Surrogate-model predictions

{"formula": "hexagonal La2O3", "case": "C interstitial with charge +2", "xc": "ML-predicted HSE06", "energy barrier for diffusion (excluding formation) [eV]": 1.51}
{"formula": "CaF2", "sg": "Fm-3m", "case": "-1 state of Ta_Ca–V_Ca pair, fluorite-type", "xc": "ML-estimated r2SCAN", "long-range migration barrier [eV]": 2.64}
{"formula": "ZrSiO4", "sg": "I41/amd", "case": "migration of interstitial Sb, zircon-type, charge -1", "xc": "ML-HSE06", "kinetic barrier to long-range diffusion [eV]": 0.54}
{"formula": "GaSb", "sg": "F-43m", "case": "Hf migration by the vacancy mechanism, zinc-blende, on Ga's site, paired with a vacancy of Ga, charge +1", "xc": "ML-estimated r2SCAN", "migration energy [eV]": 1.96}
{"formula": "garnet Y3Al5O12", "case": "+3 state of mobile interstitial Sc", "xc": "ML-predicted r2SCAN", "hopping barrier for long-range diffusion [eV]": 1.27}
{"formula": "Si3N4", "case": "interstitial B [+3], β-phase", "xc": "surrogate r2SCAN", "migration barrier [eV]": 0.63}
{"formula": "monoclinic ZrO2", "case": "Se on the O site paired with a O vacancy, q = -2", "xc": "ML-predicted HSE06", "hopping barrier for long-range diffusion [eV]": 3.25}
{"formula": "HfO2", "sg": "P21/c", "case": "+5 state of Bi on interstitial sites, monoclinic", "xc": "estimated HSE06", "migration barrier [eV]": 2.58}
{"formula": "LiTaO3", "sg": "R3c", "case": "migration of interstitial Mn, rhombohedral, charge 0", "xc": "ML-estimated r2SCAN", "migration barrier [eV]": 0.77}
{"formula": "Si", "case": "+2 state of mobile interstitial Pt, diamond-cubic", "xc": "ML-estimated r2SCAN", "energy barrier for diffusion (excluding formation) [eV]": 0.8}
{"formula": "SiC", "sg": "P63mc", "case": "0 state of Sc_Si + V_Si complex, 4H", "xc": "ML-r2SCAN", "energy barrier for diffusion (excluding formation) [eV]": 4.8}
{"formula": "ZnTe", "sg": "F-43m", "case": "Nb on interstitial sites in charge state 0, zinc-blende", "xc": "ML-estimated r2SCAN", "migration energy [eV]": 0.94}
{"formula": "Al2O3", "sg": "C2/m", "case": "interstitial Co atoms [+1], θ-phase", "xc": "ML-estimated r2SCAN", "long-range migration barrier [eV]": 0.3}
{"formula": "fcc Ni", "case": "Ni-site Sc with an adjacent Ni vacancy", "xc": "estimated r2SCAN", "kinetic barrier to long-range diffusion [eV]": 1.35}
{"formula": "SiO2", "sg": "P3221", "case": "Se migration by the interstitial mechanism, α-quartz, charge +2", "xc": "ML-predicted r2SCAN", "kinetic barrier to long-range diffusion [eV]": 0.54}
{"formula": "rhombohedral LaAlO3", "case": "mobile interstitial Pt carrying total charge +1", "xc": "surrogate r2SCAN", "migration barrier [eV]": 1.88}